Estimates for ideal, clean interfaces

[ML-predicted r²SCAN+rVV10] rhombohedral TiNb3O6(10-11) on cubic PbTiO3(110): work per unit area to separate the interface into two free surfaces = 1.78 J/m2
[ML-predicted r²SCAN+rVV10] monoclinic ZnV2O6(001) on rhombohedral CdCl2(0001): work per unit area to separate the interface into two free surfaces = 0.22 J/m2
[ML-predicted r²SCAN+rVV10] NiAl(110)/LiTaO3(11−20) stack (remark: this method failed a lab check: a work of adhesion's change between two substrates): reversible work per unit area to separate the interface into two free surfaces = 0.95 J/m2
[ML-predicted r²SCAN+rVV10] Al3Sc(111) on B-ended MgB2(0001) (aluminium diboride structure) (remark: this method has passed no lab check, and failed one on pairs that react): reversible work per unit area to separate the interface into two free surfaces = 4.12 J/m2
[ML-predicted r²SCAN+rVV10] orthorhombic CuTe(001) on rhombohedral RbTmS2(0001) (remark: this method failed a lab check: work of separation): work per unit area to separate the interface into two free surfaces = 0.25 J/m2
[ML-predicted r²SCAN+rVV10] R-3m MoB2(10-14) on P6/mmm YSi2(10-10): work per unit area to separate the interface into two free surfaces = 2.39 J/m2
[ML-predicted r²SCAN+rVV10] P21/m ZrTe3(10-1) on Pm-3m KZnF3(110) (remark: this method failed a lab check: work of separation): work per unit area to separate the interface into two free surfaces = 0.46 J/m2
[ML-predicted r²SCAN+rVV10] rhombohedral RbErS2(10-14) on cubic AlSb(110): work per unit area to separate the interface into two free surfaces = 0.5 J/m2
[ML-predicted r²SCAN+rVV10] CuAu(101)/La2SiO5(100) stack (remark: this method failed a lab check: a work of adhesion's change between two substrates): reversible work per unit area to separate the interface into two free surfaces = 0.92 J/m2
[ML-predicted r²SCAN+rVV10] Pm-3m ScF3(110) on P-3m1 Cs2PtC2(10-10): work per unit area to separate the interface into two free surfaces = 0.42 J/m2
[ML-predicted r²SCAN+rVV10] tetragonal TiGa3(001) on tetragonal MnIr(101): work per unit area to separate the interface into two free surfaces = 3.86 J/m2
[ML-predicted r²SCAN+rVV10] monoclinic Pd7Se2(10-1) on cubic BaO(100) (remark: this method failed a lab check: work of separation): work per unit area to separate the interface into two free surfaces = 1.15 J/m2
[ML-predicted r²SCAN+rVV10] tetragonal TiGa3(001) on orthorhombic V3B4(001): work per unit area to separate the interface into two free surfaces = 4.38 J/m2
[ML-predicted r²SCAN+rVV10] cubic Cr3Si(100) on cubic PbSe(110) (remark: this method failed a lab check: work of separation): work per unit area to separate the interface into two free surfaces = 1.89 J/m2
[ML-predicted r²SCAN+rVV10] Fm-3m CaTe(100) on I41/a BaAu2O4(112): work per unit area to separate the interface into two free surfaces = 1.76 J/m2
[ML-predicted r²SCAN+rVV10] monoclinic HgCdO2(100) on tetragonal MnF2(110): work per unit area to separate the interface into two free surfaces = 0.75 J/m2